Estimates for ideal, clean interfaces

At the ML-estimated r2SCAN+rVV10 level, SrV2O6(100) [Pnma] covered by PbS(111) [Fm-3m] shows an interface separation energy of 0.34 J m-2. At the ML-estimated r2SCAN+rVV10 level, RbErS2(0001) [R-3m] covered by As2Te3(100) [C2/m] shows an interface separation energy of 0.28 J m-2. According to ML-estimated r2SCAN+rVV10, P63/mmc RhTe(10-10) on P-62m Pt2Ge(10-11) has an interface separation energy of 1.57 J m-2. According to ML-estimated r2SCAN+rVV10, BiOF(001) [P4/nmm] covered by La2Zr2O7(110) [Fd-3m] has an interface separation energy of 0.66 J m-2. According to ML-estimated r2SCAN+rVV10, Sb2S3(100) [Pnma] covered by GeSe(100) [Pnma] has an interface separation energy of 0.27 J m-2. At the ML-estimated r2SCAN+rVV10 level, CoSi2(111) [Fm-3m] covered by Cu2GeTe3(101) [Imm2] shows an interface separation energy of 1.57 J m-2. At the ML-estimated r2SCAN+rVV10 level, V2O5(001) [P21/m] covered by ScCl3(0001) [R-3] shows an interface separation energy of 0.16 J m-2. At the ML-estimated r2SCAN+rVV10 level, ZnS(0001)A [P63mc] [4H polytype] covered by BaSi2O5(100) [Pnma] shows an interface separation energy of 0.23 J m-2. According to ML-estimated r2SCAN+rVV10, R-3c RhF3(01-12) on Fm-3m HfO2(110) has an interface separation energy of 1.18 J m-2. According to ML-estimated r2SCAN+rVV10, MgAu(100) [Pm-3m] covered by Ta(111) [Im-3m] has an interface separation energy of 3.52 J m-2. At the ML-estimated r2SCAN+rVV10 level, Mo(110) deposited on B-ended NbB2(0001) (remark: this method has passed no lab check, and failed one on pairs that react) shows a work of interfacial separation per unit area of 5.09 J m-2. At the ML-estimated r2SCAN+rVV10 level, NiAs(10-11) [P63/mmc] covered by Ni2Ge(100) [Pnma] shows an interface separation energy of 2.46 J m-2. At the ML-estimated r2SCAN+rVV10 level, Y(0001) deposited on layered boron nitride-type BN(0001) (remark: this method failed its lab check) shows a work of interfacial separation per unit area of 0.37 J m-2. At the ML-estimated r2SCAN+rVV10 level, Tc(10-10) [P63/mmc] covered by Ru4Si3(001) [Pnma] shows an interface separation energy of 4.39 J m-2. At the ML-estimated r2SCAN+rVV10 level, SiSe2(010) [Ibam] covered by WSi2(001) [I4/mmm] (remark: this method failed a lab check: work of separation) shows an interface separation energy of 0.48 J m-2. According to ML-estimated r2SCAN+rVV10, P63/m Nb3S4(10-10) on Cmcm CaTi2O4(010) has an interface separation energy of 1.7 J m-2. At the ML-estimated r2SCAN+rVV10 level, PdCoO2(01-12) [R-3m] covered by Au(110) [Fm-3m] shows an interface separation energy of 1.59 J m-2. At the ML-estimated r2SCAN+rVV10 level, Fm-3m RbBr(110) on Pnma BaCl2(100) shows an interface separation energy of 0.32 J m-2. At the ML-estimated r2SCAN+rVV10 level, Fm-3m ScB12(100) on P4/nmm WO3(001) (remark: this method failed a lab check: work of separation) shows an interface separation energy of 1.56 J m-2. At the ML-estimated r2SCAN+rVV10 level, ScPdSb(100) [F-43m] covered by YP(100) [Fm-3m] (remark: this method failed a lab check: work of separation) shows an interface separation energy of 1.23 J m-2. At the ML-estimated r2SCAN+rVV10 level, PtSb(10-10) [P63/mmc] covered by NbP(001) [I41md] shows an interface separation energy of 2.6 J m-2. At the ML-estimated r2SCAN+rVV10 level, ZrRu(111) [Pm-3m] covered by V(110) [Im-3m] shows an interface separation energy of 4.72 J m-2. At the ML-estimated r2SCAN+rVV10 level, Pt2B(10-10) [P63/mmc] covered by Pt2Si(101) [I4/mmm] shows an interface separation energy of 2.87 J m-2. According to ML-estimated r2SCAN+rVV10, Er(0001) [P63/mmc] covered by Mo2N(001) [I41/amd] has an interface separation energy of 3.55 J m-2.